monoclinic SrB2GeO6 (No. 15) by ML-r²SCAN → r2SCAN band gap without spin-orbit coupling 4.90 eV
La3Y3Se2S4F6 (P63mc) by ML-r²SCAN → r2SCAN band gap without spin-orbit coupling 2.48 eV